Al4La3Sn4(11-20) (R3m, #160) / ML-r2SCAN / work function 3.91 eV